Estimates for ideal, clean interfaces

When a cubic Ge(110)/tetragonal LaOF(001) stack is calculated with estimated r2SCAN+rVV10, the ideal work of separation (W_sep) is 0.72 J/m².
We ran estimated r2SCAN+rVV10 on Cmcm Nb2B3(010) on Fm-3m NaF(100) (remark: this method failed a lab check: work of separation) and found that its ideal work of separation (W_sep) is 1.14 J/m².
When an orthorhombic HfSi(001)/monoclinic Ta2O5(110) stack is calculated with estimated r2SCAN+rVV10 (remark: this method failed a lab check: work of separation), the ideal work of separation (W_sep) is 1.61 J/m².
We ran estimated r2SCAN+rVV10 on a B2 ThTe(110)/tetragonal ZnGeAs2(110) stack (remark: this method failed a lab check: work of separation) and found that its ideal work of separation (W_sep) is 1.71 J/m².